The following values are all machine-learning estimates of the named functional's results, rather than calculations or measurements. Some random noise has been added.

Applied to an interface between LaSn3 and Si(001) containing an interstitial Al atom (remark: an idealized interface), ML-estimated DFT-r2SCAN gives the segregation energy per atom (most stable interface position minus a position inside the semiconductor) as -2.3 eV.
For the As_Si substitutional defect placed at the ScB12-on-Si(001) interface (remark: an idealized interface), ML-estimated DFT-r2SCAN gives the segregation energy per dopant atom as -1.1 eV.
If you need the binding energy (positive if they attract) (between neutral defects) for the complex formed by substitutional Ta on the Ge site and substitutional Co on the Si site in zinc blende SiGe (F4̄3m, cubic, ordered alloy), ML-estimated DFT-HSE06 gives 2.19 eV.
Next is Pt(001) on Hf-terminated SrHfO3(010) with S at a coverage of 1.00 ML between them (remark: not checked against measurements), where ML-estimated DFT-r2SCAN puts the relaxed interfacial work of separation at about 0.2 J m⁻².
Modelling TiAl(101) on TaN-terminated Ta2N(11-21) with F at an areal density of 3.9 nm^-2 where the two meet (remark: not checked against measurements) with ML-estimated DFT-r2SCAN, one finds that the relaxed work of adhesion is 1.6 J m⁻².
System: the Cl_Te-Zr_Zn associate in zinc telluride; functional: ML-estimated DFT-HSE06; complex binding energy for neutral defects (> 0 is attractive): about 1.0 eV.
Question: For a layer of Re(0001) on a substrate of Pb-terminated PbTiO3(100) with Mg at 0.45 monolayer coverage sandwiched between them (remark: this method failed a lab check: a work of adhesion's change between two substrates), what is the relaxed separation work in ML-estimated r2SCAN+rVV10? Answer: about 2.0 J m⁻².
Evaluating the binding energy for neutral defects (energy cost of separating the pair) for C_{N}-S_{i} in AlN (aluminum nitride) with ML-estimated DFT-HSE06 gives 2.2 eV.
ML-estimated DFT-r2SCAN minimum segregation energy (interface minus semiconductor interior, at the most favourable site) for Bi occupying one Si site at the interface of Si(001) with an overlayer of ScNi (relaxed from COD 1523178) (remark: an idealized interface): about -1.29 eV.
